ML-r2SCAN meta-GGA predicts that the (001) surface of BiAmV2O8 (I-4m2) has an ionization potential (IP) of 5.89 eV.

ML-r2SCAN meta-GGA gives the (0001) surface of BeSi2Hg3TeSe3 (R3m) an ionization potential (IP) of 4.91 eV.

ML-r2SCAN+rVV10 gives the (100) facet of Ba₅As₂O₂ (Ima2) an ionization potential (IP) of 1.99 eV.

ML-r2SCAN meta-GGA predicts that the (111) surface of Pb2GeReO6 (C2/m) has an ionization potential (IP) of 4.18 eV.